Predictions of a model fitted to DFT for known or invented materials (not simulated directly).

rhombohedral B2 Ca1 S6 Ti1 (space group R-3, #148) | ML-r2SCAN | strongest infrared line's intensity 4853 km/mol
rhombohedral Ca4 Ni1 O6 (space group R-3c, #167) | ML-r²SCAN+U | strongest infrared line's intensity 1568 km/mol
triclinic Ga1 H5 Sr1 (space group P1, #1) | ML-r2SCAN | strongest infrared line's intensity 1487 km/mol
monoclinic Li2 Np1 Pb3 S6 (space group C2/m, #12) | ML-r²SCAN and PBEsol+U | strongest infrared line's intensity 1603 km/mol
hexagonal C1 Co1 F2 O3 Zr1 (space group P63, #173) | ML-r²SCAN+U and HSE06 | strongest infrared line's intensity 3367 km/mol
orthorhombic Bi5 Eu3 In5 Lu3 O24 (space group P212121, #19) | ML-r²SCAN+U and HSE06 | strongest infrared line's intensity 3256 km/mol
trigonal Ca1 Ra2 Te3 (space group P-3m1, #164) | ML-r²SCAN+rVV10 and r²SCAN | strongest infrared line's intensity 470 km/mol
rhombohedral Al1 H6 Li1 Rb2 (space group R-3m, #166) | ML-r2SCAN | strongest infrared line's intensity 3898 km/mol
trigonal Ag1 Be1 F6 Sc1 (space group P-31c, #163) | ML-r²SCAN+U and HSE06 | strongest infrared line's intensity 1364 km/mol
monoclinic Al4 Rb2 Sn1 Te8 (space group C2, #5) | ML-r²SCAN+rVV10 and r²SCAN | strongest infrared line's intensity 674 km/mol
orthorhombic strontium selenate (space group Pnma, #62) | ML-r2SCAN | strongest infrared line's intensity 450 km/mol
MgTa2CuP2O12 (space group C2/c) | ML-r2SCAN | strongest infrared line's intensity 2941 km/mol
monoclinic Ge1 O8 Se2 (space group C2/c, #15) | ML-r²SCAN+rVV10 and r²SCAN | strongest infrared line's intensity 1077 km/mol
orthorhombic CH4N3Cs (space group Pnma, #62) | ML-r²SCAN+rVV10 and r²SCAN | strongest infrared line's intensity 1486 km/mol
monoclinic Cr1 Mn1 O8 Rb3 (space group C2/m, #12) | ML-r2SCAN | strongest infrared line's intensity 1251 km/mol
monoclinic Ca2 Ga1 O6 Re1 (space group P21/c, #14) | ML-PBEsol+U | strongest infrared line's intensity 1264 km/mol
Sr3MgO4 (space group Pm-3m) | ML-r2SCAN | strongest infrared line's intensity 2349 km/mol
monoclinic Bi2 Cu1 O6 Ta1 (space group P21/c, #14) | ML-r²SCAN and HSE06 | strongest infrared line's intensity 1592 km/mol
rhombohedral Al2 Li1 Mo3 O8 (space group R-3m, #166) | ML-r²SCAN+U and HSE06 | strongest infrared line's intensity 2674 km/mol
orthorhombic Ac14 C7 Cl8 N21 Na1 (space group Cmmm, #65) | ML-r2SCAN | strongest infrared line's intensity 6655 km/mol
orthorhombic Al1 Ca1 Co2 F9 (space group Pnma, #62) | ML-r2SCAN | strongest infrared line's intensity 571 km/mol
orthorhombic Ag4 F13 Mg1 Sc1 Se1 (space group Imm2, #44) | ML-r2SCAN | strongest infrared line's intensity 903 km/mol
cubic Fe3 O18 Ru1 Sb3 Si2 (space group I213, #199) | ML-r²SCAN and HSE06 | strongest infrared line's intensity 6356 km/mol
trigonal Ca1 Mg7 O14 Rh4 S2 (space group P-3, #147) | ML-r2SCAN | strongest infrared line's intensity 4506 km/mol
monoclinic As3 Ba1 Cu2 Ta1 (space group C2, #5) | ML-r2SCAN | strongest infrared line's intensity 221 km/mol
double perovskite Ba2CaTeO6 | ML-r2SCAN | strongest infrared line's intensity 2402 km/mol
rhombohedral Fe1 Ge2 Mn1 O12 Ti4 (space group R3m, #160) | ML-r²SCAN+U and HSE06 | strongest infrared line's intensity 5943 km/mol
Nd5As2O10Br (space group C2/m) | ML-r2SCAN | strongest infrared line's intensity 1960 km/mol
hexagonal O12 Pb4 Sn3 Ti1 (space group P63/mmc, #194) | ML-r2SCAN | strongest infrared line's intensity 5536 km/mol
Sr4SCl6 (space group P63mc) | ML-r²SCAN+rVV10 and HSE06 | strongest infrared line's intensity 559 km/mol
rhombohedral Ba3 In1 P3 (space group R-3c, #167) | ML-r²SCAN+rVV10 and r²SCAN | strongest infrared line's intensity 1119 km/mol
InGaCl4 (space group P2/c) | ML-r²SCAN+rVV10 and r²SCAN | strongest infrared line's intensity 204 km/mol